Machine-learning estimates, not calculations

Compound & Theory & Remark & Result \\
\hline
hexagonal Pm (0001) grown on hexagonal WSe₂ (0001) & estimated r²SCAN+rVV10 & this method failed a lab check: work of separation & work of interfacial separation 1.21 J/m2 \\
tetragonal Gd₂BiO₂ (001) grown on orthorhombic Ba₂PdF₆ (100) & estimated r²SCAN+rVV10 & this method failed a lab check: work of separation & work of interfacial separation 3.78 J/m2 \\
RuAl(110) on LiNbO3(11−20) (lithium niobate structure) & estimated r²SCAN+rVV10 & this method failed a lab check: a work of adhesion's change between two substrates & work of separation (WoS) 1.54 J/m2 \\
orthorhombic CaZrO₃ (100) grown on cubic Co₃O₄ (110) & estimated r²SCAN+rVV10 & - & work of interfacial separation 2.54 J/m2 \\
cubic BN (110) grown on rhombohedral Ag₃AsSe₃ (112̄0) & estimated r²SCAN+rVV10 & - & work of interfacial separation 0.4 J/m2 \\
cubic CoS₂ (100) grown on cubic MgSe (100) & estimated r²SCAN+rVV10 & this method failed a lab check: work of separation & work of interfacial separation 0.62 J/m2 \\
orthorhombic IrSi (011) grown on hexagonal Co (0001) & estimated r²SCAN+rVV10 & - & work of interfacial separation 3.64 J/m2 \\
orthorhombic CoGe₂ (111) grown on tetragonal W₂B (211) & estimated r²SCAN+rVV10 & - & work of interfacial separation 3.52 J/m2 \\
Pm-3m HoHg(100) on P-6m2 ZrTe(10-11) & estimated r²SCAN+rVV10 & - & work of interfacial separation 2.43 J/m2 \\
orthorhombic Ru₄Si₃ (001) grown on tetragonal TiGa₃ (001) & estimated r²SCAN+rVV10 & - & work of interfacial separation 3.77 J/m2 \\
TaN (101̄0) (P6̄2m) grown on tetragonal V₃B₂ (100) & estimated r²SCAN+rVV10 & - & work of interfacial separation 4.6 J/m2 \\
hexagonal TaSi₂ (101̄0) grown on cubic ScF₃ (110) & estimated r²SCAN+rVV10 & this method failed a lab check: work of separation & work of interfacial separation 1.06 J/m2 \\
P63cm YInO3(10-10) on Pnnm RuAs2(101) & estimated r²SCAN+rVV10 & - & work of interfacial separation 1.49 J/m2 \\
cubic ErAs (100) grown on tetragonal RuO₂ (101) & estimated r²SCAN+rVV10 & - & work of interfacial separation 1.89 J/m2 \\
Ru (0001) coating on MnP-structured NiSi (011) & estimated r²SCAN+rVV10 & this method has passed no lab check, and failed one on pairs that react & work of separation (WoS) 4.37 J/m2 \\
CoAl (110) coating on MnP-structured PdSi (011) & estimated r²SCAN+rVV10 & this method has passed no lab check, and failed one on pairs that react & work of separation (WoS) 2.99 J/m2 \\